Estimates from a network trained on simulations for materials that may not exist

ML-DFT-HSE06 run on La(SH)2Br (space group P21/m) finished: estimated bandgap energy = 3.7 eV
ML-GW (G0W0@r²SCAN) run on Ca3ZnO4 (space group P2/m) finished: estimated bandgap energy = 5.1 eV
ML-DFT-HSE06 run on Ag7NiP8Sr16 (space group Amm2) finished: estimated bandgap energy = 0.0 eV
ML-G0W0 with spin-orbit coupling run on ordered YMg0.75Cd0.25TeAs (space group P-1) finished: estimated bandgap energy = 1.5 eV
ML-DFT-HSE06 run on Ag32AuF40Li7 (space group P1) finished: estimated bandgap energy = 1.4 eV
ML-DFT-HSE06 run on Ti3V3Cr2O2 (space group Pm-3m) finished: estimated bandgap energy = 0.0 eV
ML-DFT-HSE06 run on Al5RbS8 (space group C2/m) finished: estimated bandgap energy = 3.3 eV
ML-DFT-HSE06 run on BeGa2O4S6Sm4 (space group P6_3/mmc) (remark: 4f levels left out) finished: estimated bandgap energy = 3.0 eV
ML-DFT-HSE06 run on RbMgGeSiP3 (space group I4/m) finished: estimated bandgap energy = 2.1 eV
ML-DFT-HSE06 run on CsRh(TeO3)Br2 (space group P-1) finished: estimated bandgap energy = 3.1 eV
ML-DD-r²SCANH with spin-orbit coupling run on InGa2P3 (space group I-4m2) finished: estimated bandgap energy = 2.1 eV
ML-DFT-HSE06 run on Ga5PdRu4 (space group P4/mmm) finished: estimated bandgap energy = 0.0 eV